Surrogate-model predictions

At the ML-HSE06 hybrid DFT level, interstitial Be next to interstitial C in monoclinic HfO2 (space group P21/c) (remark: shallow levels aren't counted) shows a transition level above valence band (+6/+2) of 2.36 eV.
At the ML-HSE06 hybrid DFT level, Al on W's site next to In on W's site in 2H-WS2 (space group P63/mmc) (remark: shallow levels aren't counted) shows a transition level above valence band (-1/-2) of 0.28 eV.